crystal	space group	theory	remark	result
Bi3W on amorphous ZrO2 with 2 O/nm² between them	-	ML-r2SCAN	a learned potential made the glass	work of adhesion Wad for rigid separation 1.17 J/m2
junction between Al₀.₂₅Ga₀.₇₅As₀.₈₇₅P₀.₁₂₅ and InₓGa₁₋ₓP (x = 0.4375), coherently strained to (001)-oriented GaAs	-	ML-HSE06 with spin–orbit coupling	this method failed a lab check	valence band discontinuity ΔEv (positive if higher in Al₀.₂₅Ga₀.₇₅As₀.₈₇₅P₀.₁₂₅) 0.29 eV
SiC(110) (F4̄3m) grown on hexagonal perovskite Ba₅Ta₄O₁₅(0001)	-	ML-r²SCAN+rVV10	this method failed a lab check	interfacial work of separation 0.65 J/m2
Mg7Cd7Te16Se5S	P21	ML-HSE06	-	predicted band-gap energy 1.55 eV
Y₈Ag₇Ga	P2/c, #13	ML-r2SCAN	-	enthalpy of formation -0.33 eV atom⁻¹
GaInCl6	C2	ML-r²SCAN+rVV10	-	effective mass of electrons 0.90 m_0
Sr2P2O7	C2/m	ML-r2SCAN	-	modulus of rigidity 29.9 GPa
Ca₆Sn₂NH	Fm3̄m, #225	ML-r2SCAN	-	static relative permittivity 29.1